Task: estimate the ML-DFT-r2SCAN result for Y2S (C2/m).
Answer: bulk modulus B_0 63 GPa